amorphous Ca0.7Si0.3O1.11N0.12 on InP
functional: ML-r²SCAN with hybrid band edges
remark: a learned potential made the glass; this method failed a lab check
electron barrier: 2.60 eV

Si0.8Sr0.2O1.8 deposited on 4H-SiC
functional: ML-r²SCAN with hybrid band edges
remark: a learned potential made the glass; this method failed a lab check
electron barrier: 2.42 eV

Sr0.6Ti0.4O1.4 deposited on WS2 monolayer
functional: ML-r²SCAN with hybrid band edges
remark: a learned potential made the glass; this method failed a lab check
electron barrier: 3.15 eV

amorphous Al0.5Hf0.5O1.27N0.32 on monolayer MoS2
functional: ML-r²SCAN with hybrid band edges
remark: a learned potential made the glass; this method failed a lab check
electron barrier: 2.08 eV

ZrO2 deposited on InGaP2
functional: ML-r²SCAN with hybrid band edges
remark: a learned potential made the glass; this method failed a lab check
electron barrier: 1.41 eV

amorphous Al0.7Si0.3N1.1 on InP
functional: ML-r²SCAN with hybrid band edges
remark: a learned potential made the glass; this method failed a lab check
electron barrier: 1.98 eV

HfxTi1−xO2 (x = 0.7) deposited on Ge
functional: ML-r²SCAN with hybrid band edges
remark: a learned potential made the glass; this method failed a lab check
electron barrier: 1.96 eV

amorphous Ta0.6Y0.4O2.1 on Ga2AsP
functional: ML-r²SCAN with hybrid band edges
remark: a learned potential made the glass; this method failed a lab check
electron barrier: 1.13 eV

amorphous Mg0.7Hf0.3O1.3 on 4H-SiC
functional: ML-r²SCAN with hybrid band edges
remark: a learned potential made the glass; this method failed a lab check
electron barrier: 0.35 eV

B0.6Ga0.4O1.5 deposited on 4H-SiC
functional: ML-r²SCAN with hybrid band edges
remark: a learned potential made the glass; this method failed a lab check
electron barrier: 0.98 eV

amorphous Hf0.9Sc0.1O1.95 on InGaAs2
functional: ML-r²SCAN with hybrid band edges
remark: a learned potential made the glass; this method failed a lab check
electron barrier: 2.88 eV

Ga0.8Y0.2O1.5 deposited on GaN
functional: ML-r²SCAN with hybrid band edges
remark: a learned potential made the glass; this method failed a lab check
electron barrier: 0.61 eV